| compound | symmetry | theory | result |
|---|---|---|---|
| BaFe2(PO4)2 | P21/c | ML-hybrid DFT (HSE06) | electronic permittivity 2.91 |
| ScGeBO5 | Cmme | ML-DFT (r2SCAN) | electronic permittivity by r2SCAN 3.70 |
| BiV3O9 | C2221 | ML-DFT (r2SCAN) | electronic permittivity by r2SCAN 4.28 |
| ordered Zn0.5Cd0.5S | I-42d | ML-DFT (r2SCAN) | electronic permittivity by r2SCAN 5.49 |
| CaHf3O7 | P21/m | ML-hybrid DFT (HSE06) | electronic permittivity 3.81 |
| ordered Hg1.5Cd0.5GaSeCl3 | P-1 | ML-HSEsol | electronic permittivity 4.42 |
| CdTm2O2Cl4 | P-4m2 | ML-r2SCAN+U and HSE06 | electronic permittivity 3.39 |
| Sn2MgTe2S3 | Cm | ML-hybrid DFT (HSE06) | electronic permittivity 8.2 |